ML estimates for materials that may not exist (not calculations).

Q: What does ML-r2SCAN+rVV10 give for amorphous Zn51Ti49 oxynitride with 21% N (remark: a learned potential made the glass)?
A: The modulus of elasticity is 116 GPa.

Task: estimate the ML-r2SCAN+rVV10 result for triclinic CuFeSeSi in P-1.
Answer: ΔEf -0.1 eV atom⁻¹

Task: estimate the ML-r2SCAN+rVV10 result for trigonal H4O9Sn2Sr3 in P31m.
Answer: electron band mass 0.4 mₑ

Q: What does ML-G0W0 with spin-orbit coupling give for triclinic H4KO5Sb in P-1?
A: The estimated band gap Eg is 6.7 eV.

Q: What does ML-r2SCAN on a learned potential's paths give for diffusion of interstitial O in monoclinic Ba5O10Ta2 in C2 (ion charge: 2, path: the easiest)?
A: The migration energy ΔEm is 1.0 eV.

Task: estimate the ML-r2SCAN+rVV10 with HSE06 band edges result for Ti(0001) on BeAl2O4(101) (olivine structure).
Answer: n-type Schottky barrier 3.7 eV

Q: What does ML-r2SCAN+rVV10 give for the monolayer antimonene/Ag (100) interface?
A: The Wad (unrelaxed) is 0.9 J/m2.

Task: estimate the ML-r2SCAN result for the (211) surface of Zr4NiGe in P4/mcc.
Answer: γ_surf 1.8 J/m2

Task: estimate the ML-r2SCAN result for rhombohedral AlAu6Ba in R-3m.
Answer: resistivity ρ at 300 K 31 μΩ·cm

Task: estimate the ML-r2SCAN+rVV10 result for monoclinic CrMgS2 in C2/c (at 300 K).
Answer: κ_lat without phonon-isotope scattering 6 W m-1 K-1

Task: estimate the ML-r2SCAN result for HfAl in Cmcm (remark: without LO-TO splitting).
Answer: highest Γ-point phonon frequency 406 cm^-1

Q: What does ML-r2SCAN give for orthorhombic Ca3Ga2Si3 in Cmcm?
A: The estimated band gap Eg is 0.0 eV.

Q: What does ML-r2SCAN give for rhombohedral BiF3Ge2H8N2Pb in R3m?
A: The estimated band gap Eg is 2.0 eV.

Task: estimate the ML-r2SCAN result for La2Y6Mo3WO28 in Pc (at 300 K).
Answer: κ_lat without phonon-isotope scattering 1.3 W m-1 K-1

Task: estimate the ML-r2SCAN result for an isolated Nb solute atom in cubic elemental gallium in Fd-3m.
Answer: dissolution energy from the elemental solute 0.2 eV

Q: What does ML-HSE06 with spin–orbit coupling give for Al0.4375Ga0.5625P0.6875Sb0.3125/Si0.21875Ge0.78125 on GaAs(001) (remark: this method failed a lab check)?
A: The band offset CBM(Si0.21875Ge0.78125) − CBM(Al0.4375Ga0.5625P0.6875Sb0.3125) is -0.1 eV.